{"formula": "lanthanum gold sulfide LaAuS₂", "sg": "Pbcm", "case": "diffusion of interstitial S, path: the easiest", "xc": "ML-r²SCAN+rVV10 on a learned potential's paths", "activation barrier for hopping [eV]": 0.70}
{"formula": "lutetium sesquioxide", "sg": "P2₁/c", "case": "O vacancy diffusion, ion charge: -2, path: the easiest", "xc": "ML-HSE06 on a learned potential's paths", "activation barrier for hopping [eV]": 0.78}